Task: estimate the ML-DFT-HSE06 result for Fe on the Bi site in tetragonal LaBiCu₂O₂Se₂ (space group P4mm) (remark: further charges may be stable).
Answer: transition level above valence band (0/-1) 0.2 eV

Q: What does ML-r2SCAN+rVV10 with HSE06 band edges give for antisite B on the S sublattice in triclinic B₂S₃ (space group P1̄) (remark: further charges may be stable)?
A: The transition level above valence band (0/-1) is 2.2 eV.

Task: estimate the ML-r2SCAN with HSE06 band edges result for interstitial H in Zn3Mo2O9 (space group P21/m) (remark: further charges may be stable).
Answer: transition level above valence band (0/-1) 4.0 eV

Task: estimate the ML-DFT-HSE06 result for N on Se's site in Cu2Al2TeSe3 (space group C2) (remark: further charges may be stable).
Answer: transition level above valence band (0/-1) 0.1 eV

Q: What does ML-DFT-HSE06 give for O on the P site in monoclinic Zn₂Si₂PAs₃ (space group C2) (remark: further charges may be stable)?
A: The transition level above valence band (0/-1) is 1.1 eV.

Task: estimate the ML-DFT-HSE06 result for Na on Ti's site in BaCaTi2O6 (space group Pmm2) (remark: further charges may be stable).
Answer: transition level above valence band (0/-1) 0.7 eV

Q: What does ML-DFT-HSE06 give for Ti on the Ga site in tetragonal BaSr₂GaO₄F (space group I4/mcm) (remark: further charges may be stable)?
A: The transition level above valence band (0/-1) is 5.4 eV.

Q: What does ML-r2SCAN with HSE06 band edges give for N on the S site in orthorhombic Y₂GeS₅ (space group Pnma) (remark: further charges may be stable)?
A: The transition level above valence band (0/-1) is 0.5 eV.

Q: What does ML-DD-RSH-CAM give for Li on the Sr site in monoclinic Sr₂InTaO₆ (strontium indium tantalum oxide) (space group C2/m) (remark: further charges may be stable)?
A: The transition level above valence band (0/-1) is 1.8 eV.

Q: What does ML-DD-RSH-CAM give for an O vacancy in orthorhombic GeO₂ (space group Pbca) (remark: further charges may be stable)?
A: The transition level above valence band (0/-1) is 5.3 eV.

Q: What does ML-r2SCAN with HSE06 band edges give for Mn on the Sn site in orthorhombic Zn₂SnO₄ (zinc tin oxide) (space group Imma) (remark: further charges may be stable)?
A: The transition level above valence band (0/-1) is 2.4 eV.

Task: estimate the ML-r2SCAN+rVV10 with HSE06 band edges result for Mg on the Dy site in rhombohedral RbDyS₂ (rubidium dysprosium sulfide) (space group R3̄m) (remark: further charges may be stable; 4f levels left out).
Answer: transition level above valence band (0/-1) 0.6 eV

Task: estimate the ML-DFT-HSE06 result for a Sr vacancy in orthorhombic SrTi₂O₅ (strontium titanium oxide) (space group Pmmn) (remark: further charges may be stable).
Answer: transition level above valence band (0/-1) 1.1 eV

Task: estimate the ML-r2SCAN with HSE06 band edges result for N on Ga's site in Ga3InN4 (space group P-43m) (remark: further charges may be stable).
Answer: transition level above valence band (0/-1) 2.0 eV

Q: What does ML-DFT-HSE06 give for N on the O site in rhombohedral La₃YO₆ (lanthanum yttrium oxide) (space group R3̄) (remark: further charges may be stable)?
A: The transition level above valence band (0/-1) is 2.3 eV.

Task: estimate the ML-DFT-HSE06 result for an O vacancy in tetragonal Ag₂HfGeO₅ (space group P4₁) (remark: further charges may be stable).
Answer: transition level above valence band (0/-1) 2.4 eV

Q: What does ML-DFT-HSE06 give for a La vacancy in monoclinic CsLaS₃ (cesium lanthanum sulfide) (space group P2₁/c) (remark: further charges may be stable)?
A: The transition level above valence band (0/-1) is 0.9 eV.

Q: What does ML-DFT-HSE06 give for C on the P site in orthorhombic CdP₂ (cadmium phosphide) (space group Pna2₁) (remark: further charges may be stable)?
A: The transition level above valence band (0/-1) is 0.5 eV.

Q: What does ML-DD-RSH-CAM give for Cl on the S site in keutschite (AgCu₂AsS₄) (remark: further charges may be stable)?
A: The transition level above valence band (0/-1) is 0.9 eV.

Task: estimate the ML-r2SCAN with HSE06 band edges result for Te on the Se site in cubic MgSe₂ (magnesium selenide) (space group Pa3̄) (remark: further charges may be stable).
Answer: transition level above valence band (0/-1) 2.5 eV

Q: What does ML-DFT-r2SCAN give for Zr on Si's site in SiO2 (space group P3221) (remark: further charges may be stable)?
A: The transition level above valence band (0/-1) is 7.2 eV.

Task: estimate the ML-DFT-HSE06 result for C on the As site in orthorhombic SrS₂As₂ (space group Imm2) (remark: further charges may be stable).
Answer: transition level above valence band (0/-1) 0.6 eV

Task: estimate the ML-DFT-HSE06 result for N on the Te site in monoclinic Cu₂CdGeTe₂Se₂ (space group C2) (remark: further charges may be stable).
Answer: transition level above valence band (0/-1) 0.0 eV

Q: What does ML-DFT-HSE06 give for Fe on the Zn site in monoclinic Sr₂ZnBiP (strontium zinc bismuth phosphide) (space group P2₁/m) (remark: further charges may be stable)?
A: The transition level above valence band (0/-1) is 0.7 eV.

Task: estimate the ML-r2SCAN with HSE06 band edges result for Ni on the Mo site in monoclinic Y₂Mo₄O₁₅ (yttrium molybdenum oxide) (space group P2₁/c) (remark: further charges may be stable).
Answer: transition level above valence band (0/-1) 2.2 eV

Q: What does ML-r2SCAN with HSE06 band edges give for In on the As site in tetragonal MgAs₂ (magnesium arsenide) (space group I4₁22) (remark: further charges may be stable)?
A: The transition level above valence band (0/-1) is 1.1 eV.

Q: What does ML-r2SCAN with HSE06 band edges give for Si on the B site in hexagonal Ba₃(BO₃)P (space group P6₃/mmc) (remark: further charges may be stable)?
A: The transition level above valence band (0/-1) is 1.1 eV.

Q: What does ML-r2SCAN with HSE06 band edges give for C on the O site in triclinic Y₄Hf₃O₁₂ (yttrium hafnium oxide) (space group P1̄) (remark: further charges may be stable)?
A: The transition level above valence band (0/-1) is 3.1 eV.

Q: What does ML-r2SCAN with HSE06 band edges give for In on the Mg site in orthorhombic CuMgVO₄ (copper magnesium vanadium oxide) (space group Cmcm) (remark: further charges may be stable)?
A: The transition level above valence band (0/-1) is 2.4 eV.

Q: What does ML-DFT-HSE06 give for Ni on the Mg site in cubic Mg₃CdTe₄ (magnesium cadmium telluride) (space group P4̄3m) (remark: further charges may be stable)?
A: The transition level above valence band (0/-1) is 1.7 eV.

Q: What does ML-r2SCAN+rVV10 with HSE06 band edges give for Ti on the Al site in rhombohedral MgAl₂Se₄ (magnesium aluminum selenide) (space group R3̄m) (remark: further charges may be stable)?
A: The transition level above valence band (0/-1) is 1.9 eV.

Task: estimate the ML-DFT-HSE06 result for antisite Te on the P sublattice in monoclinic P₁₀Te₄S₁₃ (space group Cm) (remark: further charges may be stable).
Answer: transition level above valence band (0/-1) 1.2 eV